Estimated by a model fitted to DFT

P-3m1 SnS2(0001) on P2/c ZnWO4(110) by ML-estimated r2SCAN+rVV10 => separation work 0.22 J/m^2
Fm-3m Pd(100) on Pnma LaLuO3(100) by ML-estimated r2SCAN+rVV10 (remark: this method failed a lab check: work of separation) => separation work 1.69 J/m^2
P63/mmc Tl(0001) on I4/mmm Gd2BiO2(101) by ML-estimated r2SCAN+rVV10 => separation work 0.72 J/m^2
Cmcm CaTi2O4(001) on R-3 ZnTiO3(0001) by ML-estimated r2SCAN+rVV10 (remark: this method failed a lab check: work of separation) => separation work 1.96 J/m^2
Cmcm ScGe2(010) on Pnma Co2Si(001) by ML-estimated r2SCAN+rVV10 => separation work 3.73 J/m^2
Pm-3m BaMoO3(110) on F-43m AlP(110) by ML-estimated r2SCAN+rVV10 (remark: this method failed a lab check: work of separation) => separation work 1.77 J/m^2
NiAl(110) on YB-ended YB2(11−21) (aluminium diboride structure) by ML-estimated r2SCAN+rVV10 (remark: this method has passed no lab check, and failed one on pairs that react) => ideal work of separation (W_sep) 2.84 J/m^2
P63/mmc Pt2Si3(10-10) on Pnma TiB(101) by ML-estimated r2SCAN+rVV10 => separation work 4.17 J/m^2
Pm-3m SrTl(110) on Pm-3m FeRh(100) by ML-estimated r2SCAN+rVV10 => separation work 2.53 J/m^2
P-62m Pd2Ge(10-10) on P21/c HfO2(11-1) by ML-estimated r2SCAN+rVV10 (remark: this method failed a lab check: work of separation) => separation work 1.15 J/m^2
P-6m2 MoC(10-10) on P212121 As2O5(100) by ML-estimated r2SCAN+rVV10 (remark: this method failed a lab check: work of separation) => separation work 1.92 J/m^2
P42/mnm V8N(110) on P63/mmc AgCoO2(10-10) by ML-estimated r2SCAN+rVV10 (remark: this method failed a lab check: work of separation) => separation work 4.13 J/m^2
I4/mcm Ta5Si3(101) on P63mc GaN(11-20) by ML-estimated r2SCAN+rVV10 (remark: this method failed a lab check: work of separation) => separation work 2.93 J/m^2
R-3m As(0001) on Pnma LaAsTe(001) by ML-estimated r2SCAN+rVV10 (remark: this method failed a lab check: work of separation) => separation work 0.47 J/m^2
Fm-3m Cu(110) on C2/m TaSb2(20-1) by ML-estimated r2SCAN+rVV10 => separation work 2.2 J/m^2
Cmcm YSi(010) on P63/mmc C(0001) by ML-estimated r2SCAN+rVV10 => separation work 0.87 J/m^2